Crystal & Space group & Case & Theory & Remark & Result \\
\hline
crystalline Ru3Pd on amorphous HfO2 with 7 O/nm² between them & - & - & ML-r²SCAN & a learned potential made the glass & rigid work of separation 1.69 J/m2 \\
Pd$_{3}$Sb/a-SiO$_{2}$ interface & - & - & ML-r²SCAN & a learned potential made the glass; this method failed a lab check & effective gate work function φ$_{m}$,eff 4.53 eV \\
MnNb3O6 & C2/m & - & ML-r²SCAN+U & - & predicted energy gap 0.00 eV \\
Ba3Si4Te & I4/mcm & - & ML-r²SCAN & - & r2SCAN-calculated ε$_{inf}$ 9.2 \\
Nb5Si3 on Ge(001) & - & - & ML-r²SCAN with HSE06 band edges & this method failed a lab check & Schottky barrier height for electrons 0.54 eV \\
PdP & No. 194 & (0001) face & ML-r²SCAN & - & workfunction 5.01 eV \\
Mg$_{2}$BeZn$_{3}$Se$_{6}$ & No. 14 & - & ML-r²SCAN+rVV10 & - & mean κ$_{lat}$ at 300 K with no phonon–isotope scattering (r2SCAN phonon BTE) 7.1 W/(m K) \\
amorphous Na$_{0.52}$Si$_{0.39}$B$_{0.09}$O$_{1.175}$ & - & - & ML-r²SCAN+rVV10 & a learned potential made the glass & Young's modulus of elasticity 44.6 GPa \\